* Zr2Si in I4/mcm, (101) surface: ML-RPBE DFT-RPBE adsorption energy E_ads of O -2.61 eV
* intermetallic CrRh2Cu in P4/mmm, (112) surface: an ML model of the study of adsorption in HSE06 (starting from r2SCAN's structures) adsorption energy E_ads of CO calculated with the HSE06 hybrid functional -2.16 eV
* intermetallic MgPd2Ga5 in Immm, (101) surface: an ML model of the study of adsorption in HSE06 (starting from r2SCAN's structures) F adsorption energy (HSE06) -1.26 eV
* intermetallic Ta4WMo5 in P4/mmm, (110) surface: ML-DFT-r2SCAN adsorption energy of OH calculated with the r²SCAN functional -1.83 eV